Estimated by a model fitted to DFT

Cr₅B₃ (112) on top of Pa (101) was studied in ML-predicted r2SCAN+rVV10, where its W_sep equals 4.78 J/m2.

Within ML-predicted r2SCAN+rVV10, Pm-3m FeNi3(110) on I4/mcm Ba3SiO5(001) (remark: this method failed a lab check: work of separation) is found to have a W_sep of 1.25 J/m2.